Calculated results with some random noise added

## monoclinic HfO2 [P21/c], Ba on Hf's site next to N on O's site
approximate HSE06 results
remark: the host may rearrange around Ba_Hf(0)
pairing energy (positive means attraction) for (Ba_Hf–N_O)²⁺ from Ba_Hf⁰ + N_O²⁺: 2.86 eV

## θ-Al2O3 [C2/m, no. 12], interstitial Cr diffusion, 3+ charge state, unpaired electrons: 3
approximate HSE06 results
remark: r2SCAN's barrier changed by +0.47 eV from the smaller supercell to the larger, so it may not be converged in the cell's size; In r2SCAN a form with the displaced host atom further from the guest, or the host further rearranged, lies up to 0.2 eV below the lowest compact form
E_mig along [0 1 0]: 1.62 eV

## 4H-SiC, vanadium substitutional on Si paired with a H interstitial defect
approximate HSE06 results
pairing energy (positive means attraction) for (vanadium_Si–H_i)²⁺ from vanadium_Si⁺ + H_i⁺: 0.74 eV

## beta-Ga2O3, Mg-Mg pair (Mg_Ga–Mg_Ga)
approximate HSE06 results
(0/-) level relative to the valence band maximum: 0.63 eV